Within ML-DFT-r2SCAN, the (111) face of mercury beryllium telluride HgBe7Te8 (P-42m, #111) is found to have an ionization potential of 5.4 eV.
BrCl2K3 (10-10) (P-3m1, #164) was studied in ML-r²SCAN+rVV10, where its ionization potential equals 5.7 eV.
The (30-1) surface of CsBiSiS4 (C2) was studied in ML-DFT-r2SCAN, where its ionization potential equals 5.3 eV.
Within ML-DFT-r2SCAN, BrOPr (001) (P4/nmm, #129) (remark: 4f levels left out) is found to have an ionization potential of 7.5 eV.
Within ML-r²SCAN+rVV10, CsNSe2W (0001) (R32, #155) is found to have an ionization potential of 4.2 eV.
The (101) face of lutetium zinc oxide Lu2Zn2O5 (I4_1/a, #88) was studied in ML-DFT-r2SCAN, where its ionization potential equals 5.5 eV.
The (210) face of barium platinum oxide BaPtO3 (Pnma, #62) was studied in ML-DFT-r2SCAN, where its ionization potential equals 4.5 eV.
The (0001) face of neodymium titanium tin oxide Nd4TiSn3O14 (R-3m, #166) was studied in ML-DFT-r2SCAN (remark: 4f levels left out), where its ionization potential equals 5.9 eV.